ML-r2SCAN+rVV10 predicts that monoclinic Rb1 Sc5 Se13 in C2/m, monoclinic has a bulk modulus of 34 GPa.
ML-r2SCAN+rVV10 with HSE06 band edges predicts that the hexagonal BaAgSb(0001)/cubic FeS2(100) interface has a valence offset (film less substrate) of 2.2 eV.
ML-r2SCAN+rVV10 with HSE06 band edges gives rhombohedral GaF3(01-12) covered by tetragonal NbP(001) (remark: this method failed a lab check) an electron barrier of 1.5 eV.
ML-r2SCAN meta-GGA gives rhombohedral Fe2 Ir1 Pt1 W1 in R-3, rhombohedral a plasma frequency of 3.2 eV.
ML-r2SCAN+rVV10 gives the TaN(100)–1L-MoSSe (S side down) interface a unrelaxed work of separation of 1.8 J/m².
ML-r2SCAN+rVV10 with HSE06 band edges gives the rock salt-type BaO(110)/Ir(001) interface an electron barrier of 1.0 eV.
an ML model of a learned potential predicts that amorphous Si0.47Al0.42Mg0.11O1.68 has a density of 2.5 g/cm³.
ML-r2SCAN+rVV10 predicts that KAlSi3CS6 in R3m has a hole mass of 1.5 m_e.